Machine-learning estimates, not calculations

[ML-predicted r2SCAN+rVV10] Pnnm PtO2(010) on P21/c Pb2O3(100): work of separation = 1.39 J m-2
[ML-predicted r2SCAN+rVV10] Li(110) bonded to tungsten carbide-type MoC(10−10) (remark: this method has passed no lab check, and failed one on pairs that react): work of separation = 2.97 J m-2
[ML-predicted r2SCAN+rVV10] rock-salt TbAs(100) on top of hexagonal C(0001): work of separation = 0.15 J m-2
[ML-predicted r2SCAN+rVV10] CsCl-type TbZn(100) on top of monoclinic ZnV2O6(001) (remark: this method failed a lab check: work of separation): work of separation = 3.36 J m-2
[ML-predicted r2SCAN+rVV10] orthorhombic Ir3Si4(100) on top of cubic ZnS(100) (remark: this method failed a lab check: work of separation): work of separation = 1.35 J m-2
[ML-predicted r2SCAN+rVV10] trigonal SiTe2(10-10) on top of orthorhombic YF3(101) (remark: this method failed a lab check: work of separation): work of separation = 0.21 J m-2
[ML-predicted r2SCAN+rVV10] cubic CoAl2O4(111) on top of cubic K2PdCl6(111): work of separation = 0.53 J m-2
[ML-predicted r2SCAN+rVV10] Ca(001) bonded to Mg-terminated cubic perovskite-type KMgF3(001) (remark: this method failed a lab check: a work of adhesion's change between two substrates): work of separation = 0.42 J m-2
[ML-predicted r2SCAN+rVV10] P4/mmm CoPt(101) on R-3m MgB9N(10-11) (remark: this method failed a lab check: work of separation): work of separation = 3.59 J m-2
[ML-predicted r2SCAN+rVV10] Im-3m Na(110) on R-3m CdCN2(11-20) (remark: this method failed a lab check: work of separation): work of separation = 0.95 J m-2
[ML-predicted r2SCAN+rVV10] Au(111) bonded to Si3N4(10−10) (α-silicon nitride type) (remark: this method failed its lab check): work of separation = 1.57 J m-2
[ML-predicted r2SCAN+rVV10] trigonal Si3N4(10-10) on top of cubic Cu3NbS4(110): work of separation = 1.69 J m-2